Estimated by a model fitted to DFT

Compound; Method; Remark; Work of separation [J m-2]
Pb(001) on PbO(001) (litharge structure); ML-estimated r2SCAN+rVV10; this method failed a lab check: a work of adhesion's change between two substrates; 0.37